Surrogate-model predictions

1. orthorhombic Rb2ZnCl4(001) with a face-centered cubic Rh(111) overlayer: ML-predicted r²SCAN+rVV10 (remark: this method failed a lab check: work of separation) W_sep 0.5 J/m²
2. orthorhombic NiSi(001) with a B2 TbZn(100) overlayer: ML-predicted r²SCAN+rVV10 W_sep 3.5 J/m²
3. tetragonal CuAlSe2(101) with a monoclinic AlWO4(20-1) overlayer: ML-predicted r²SCAN+rVV10 W_sep 1.1 J/m²
4. cubic GeTe(110) with an α-Tl(10-11) overlayer: ML-predicted r²SCAN+rVV10 (remark: this method failed a lab check: work of separation) W_sep 0.6 J/m²